These calculated values have been blurred a little, so none is exact.

The approximate r2SCAN (VASP) value of the segregation energy per defect for a Σ9(221) grain boundary in Co with B in hole 1 is about -1.99 eV.
Going by approximate DFT-HSE06, the metastable transition level above valence band (+3/+2) for Sn on Ga's site next to a vacancy of O in InGaZnO4 (P2/m, an ordered alloy) should be 0.60 eV.
Q: What is the approximate r2SCAN+rVV10 with HSE06 band edges hole barrier from the lower sheet into the upper for a WSi2N4/HfSe2 heterobilayer (remark: this method failed a lab check: barrier for holes)? A: about 0.03 eV.
As for interstitial vanadium diffusion in diamond-cubic Si (Fd-3m, neutral, unpaired electrons: 1) (remark: If the spin changes on the way, to 5 unpaired electrons, the barrier in r2SCAN could be as low as 1.18 eV; In HSE06 the form with 5 unpaired electrons is 0.09 eV lower, and its own barrier is 1.00 eV; If the spin changes on the way, to 3 unpaired electrons, the barrier in r2SCAN could be as low as 1.38 eV; If the spin changes on the way, to 3 unpaired electrons, the barrier in HSE06 could be as low as 1.12 eV), the migration barrier (in all three dimensions) with approximate DFT-HSE06 comes out at about 1.10 eV.
Within approximate DFT-HSE06, the transition level above valence band (+1/0) for Li on Ga's site next to Zr on Ga's site in beta-Ga2O3 (C2/m) comes to about 0.7 eV.
In the case of Fe in place of Ga or In at the interface of In0.5Ga0.5P on GaAs(001) (1.56×10¹⁴ per cm²), the partition energy (inside In0.5Ga0.5P less inside GaAs) from approximate DFT-HSE06 is about -0.15 eV.
Approximate DFT-r2SCAN puts the lowest energy found relative to the nearest pair (charge +2, 5.45 Å apart) for the complex formed by a substitutional Te atom and a substitutional Sn atom in diamond cubic Si at 0.30 eV.
